These calculated values have been blurred a little, so none is exact

We ran approximate HSE06 on N on O's site next to interstitial Li in monoclinic HfO2 (P21/c) and found that its pair binding energy (N_O(+1) + Li_i(+1) → N_O–Li_i(+2)) is 0.06 eV.